Surrogate-model predictions

When Si on Hf's site next to interstitial N in polar orthorhombic HfO2 (Pca21) is calculated with surrogate HSE06, the binding energy associated with Si_Hf(0) + N_i(+3) → Si_Hf–N_i(+3) is 2.52 eV.

We ran ML-estimated HSE06 on the K interstitial paired with substitutional C on the In site at nearest-neighbour distance in bixbyite In2O3 and found that its complex binding energy, C_In(+1) + K_i(+1) → C_In–K_i(+2) is 0.45 eV.

We ran estimated HSE06 on La at a Ge site next to P replacing a Ge atom in rutile GeO2 and found that its E_B (neutral) is 3.83 eV.

When a complex of one Mn atom in an interstitial position and Fe on the Zn sublattice at nearest-neighbour separation in zinc-blende ZnTe is calculated with ML-HSE06, the binding energy of the pair in charge state 0 is 0.36 eV.

When Sr substituting for Ga next to one B atom in place of a host Ga atom in wurtzite GaN (P63mc) is calculated with ML-estimated HSE06, the binding energy at E_F = the valence band's top is 1.03 eV.

When In on Al's site next to Sr on Al's site in wurtzite AlN (P63mc) is calculated with ML-HSE06, the E_B (neutral) is -0.03 eV.

When a complex of Sc on the Mg sublattice and Nb occupying one Mg site at nearest-neighbour separation in rock-salt MgO is calculated with ML-predicted HSE06, the charge-conserving binding energy for Nb_Mg(0) + Sc_Mg(+1) → Nb_Mg–Sc_Mg(+1) is 0.22 eV.

When N at a site normally held by O directly beside a single Ta atom replacing La in rhombohedral LaAlO3 is calculated with ML-HSE06, the reaction energy gain for N_O(+4) + Ta_La(+2) → N_O–Ta_La(+6) is -0.43 eV.

When a complex of a N_O substitution and zirconium substituting for tin in litharge-type SnO is calculated with surrogate HSE06, the binding energy (positive if they attract) (Fermi level at the valence band's top) is 0.21 eV.

We ran surrogate HSE06 on Be at a site normally held by Hf and Zn on the Hf sublattice side by side in HfZrO4 (Pc) (an ordered alloy) and found that its energy released by the reaction Be_Hf(-2) + Zn_Hf(-2) → Be_Hf–Zn_Hf(-4) is -0.22 eV.

We ran ML-predicted HSE06 on the nearest-neighbour pair of a single Ca atom replacing Si and a vacancy on the Si sublattice in diamond cubic Si (Fd-3m) and found that its binding energy with pair and constituents neutral is 3.56 eV.

We ran estimated HSE06 on a complex of Mg replacing a Si atom and a Li atom at an interstitial site in 4H-SiC and found that its binding energy (positive if they attract) (Mg_Si(-2) + Li_i(+1) → Mg_Si–Li_i(-1)) is 1.63 eV.